Rough figures, taken from calculations and perturbed at random

approximate HSE06 predicts that an Al vacancy complexed with an O substitutional on As in zincblende aluminum arsenide (F$\bar{4}$3m) (remark: v_Al can rearrange into a lower defect) has a binding energy (positive if they attract) (O_As(+1) + v_Al(-2) → O_As–v_Al(-1)) of 2.19 eV.